Estimates, from a fitted model

# ML-estimated static dielectric constant; ML-estimated highest optical mode frequency [cm⁻¹]
NaAg₃(RuO₃)₂: 13.7 660
Tl₂Br₅: 14.0 210
CdP₂(AgO₂)₄: 9.9 1100
YbGeTaO6 (Pbcn): 18.5 900
CsGeBO₄ (I-4): 6.4 1000
La₃TlAuCl₁₃: 9.0 340
ZnAgBr₂Cl: 7.2 280
TmCrS₃ (Pnma): 18.6 370
Na₁.₇₂Ag₀.₂₈MoO₄: 7.4 930
CsCaVO₄: 9.3 910
Sr₃LaP₃O₁₂: 10.1 1100
Ba₅F₂O₄: 28.7 250
SrZnSSe (P6₃mc): 10.4 310
Sr3Nb2CoO9: 31.9 830
CsTa₀.₅₁Nb₀.₄₉O₃: 45.3 860
Sr2CuGe2O7: 8.8 890
Ba2HoNb0.97Ta0.03Ce0.018O6.04 (Fm-3m): 40.3 810
ZnTb₄O₇: 14.9 650
BaCa(MoO4)2: 9.8 910
Cs₂Ta₂MnO₈: 19.3 880
Yb3Fe2NiAg3Se10: 15.9 240
Cd₂Ga₄B₆Te₁₇: 12.1 700
Ba₅Ta₁.₈₇Nb₂.₁₃O₁₅: 32.0 860
Ga₂Hf₂O₇ (Fd-3m): 29.9 840
K₀.₀₀₇₁Na₀.₇₀₂₉CoO₂: 9.9 690
Mg₃Al₀.₀₂V₁.₉₈O₈: 8.7 920
Hg₂As₂O₇: 11.7 930
Sr₅Nb₄Te₁₅: 23.8 220
Be0.1Mg0.9O: 10.2 630
Ba3NdAs3O12: 12.4 880
NiZrNb2O8: 24.0 870
V0.87Hf0.13O2: 23.4 880